crystal; functional; remark; ideal work of separation [J/m2]
TiSi₂ (010) (C54 structure) covered by TiN (001); ML-r²SCAN+rVV10; this method failed a lab check; 1.7
BaF₂ (110) (fluorite type) covered by Pb (111); ML-r²SCAN+rVV10; this method failed a lab check; 0.3
Cu₂O (111) (cuprite type) covered by Pt (111); ML-r²SCAN+rVV10; this method failed a lab check; 2.1
Na(110) on NaTaO3(120) (orthorhombic perovskite structure); ML-r²SCAN+rVV10; this method failed a lab check; 0.7
ThO₂ (110) (fluorite type) covered by Re (0001); ML-r²SCAN+rVV10; this method failed a lab check; 1.2
TaN-terminated TaN (112̄1) (ε-TaN structure) covered by Pb (001); ML-r²SCAN+rVV10; this method failed a lab check; 1.4
TaN (101̄1) (ε-TaN structure) covered by Ba (110); ML-r²SCAN+rVV10; this method failed a lab check; 1.9
Ag(001) on LiF(001) (rock salt structure); ML-r²SCAN+rVV10; this method failed a lab check; 0.4
MgWO₄ (1̄11) (wolframite type) covered by Sb (0001); ML-r²SCAN+rVV10; this method failed a lab check; 0.3
AlF₃ (011̄2) (rhombohedral trifluoride type) covered by Os (0001); ML-r²SCAN+rVV10; this method failed a lab check; 0.5
Ta(110) on Ta-ended TaN(0001) (ε-TaN structure); ML-r²SCAN+rVV10; this method failed a lab check; 6.0
MgSiN₂ (010) (β-NaFeO2 type) covered by AgMg (110); ML-r²SCAN+rVV10; this method failed a lab check; 1.4
Nb₂O₅ (100) (B-type pentoxide type) covered by Pd (111); ML-r²SCAN+rVV10; this method failed a lab check; 1.1
B-terminated TaB₂ (0001) (aluminium diboride type) covered by Pt₃Sn (111); ML-r²SCAN+rVV10; this method failed a lab check; 2.8
NbN (001) (rock salt type) covered by Ti (0001); ML-r²SCAN+rVV10; this method failed a lab check; 3.8
YTaO₄ (010) (M′-fergusonite type) covered by CuZn (110); ML-r²SCAN+rVV10; this method failed a lab check; 0.5
Sn(100) on CaTiO3(100) (orthorhombic perovskite structure); ML-r²SCAN+rVV10; this method failed a lab check; 0.6
SiO₂ (111) (α-cristobalite structure) covered by Cu (111); ML-r²SCAN+rVV10; this method failed a lab check; 0.6
NaTaO₃ (120) (orthorhombic perovskite type) covered by Al (001); ML-r²SCAN+rVV10; this method failed a lab check; 0.9
Mg₂SiO₄ (100) (olivine type) covered by Fe (110); ML-r²SCAN+rVV10; this method failed a lab check; 1.2
KBr (110) (rock salt type) covered by Cd (0001); ML-r²SCAN+rVV10; this method failed a lab check; 0.3
Ir(001) on MoN(10−10) (δ-MoN structure); ML-r²SCAN+rVV10; this method failed a lab check; 4.0
BeAl₂O₄ (101) (olivine type) covered by In (101); ML-r²SCAN+rVV10; this method failed a lab check; 0.7
Au(001) on NaCl(110) (rock salt structure); ML-r²SCAN+rVV10; this method failed a lab check; 0.5
Sr-terminated SrSnO₃ (010) (orthorhombic perovskite type) covered by CuAu (101); ML-r²SCAN+rVV10; this method failed a lab check; 0.8
KCl (001) (rock salt type) covered by Pb (111); ML-r²SCAN+rVV10; this method failed a lab check; 0.2
ScN (001) (rock salt type) covered by Ca (111); ML-r²SCAN+rVV10; this method failed a lab check; 1.0
TaSi₂ (101̄1) (C40 type) covered by TiAl (101); ML-r²SCAN+rVV10; this method failed a lab check; 3.4
Ta₂C (011̄1) (anti-CdI2 type) covered by Al (111); ML-r²SCAN+rVV10; this method failed a lab check; 3.0
B-terminated NbB₂ (0001) (aluminium diboride type) covered by Ag (001); ML-r²SCAN+rVV10; this method failed a lab check; 2.4
NiSi (011) (MnP type) covered by CoAl (110); ML-r²SCAN+rVV10; this method failed a lab check; 3.3
CaMoO₄ (112) (scheelite type) covered by Na (110); ML-r²SCAN+rVV10; this method failed a lab check; 0.7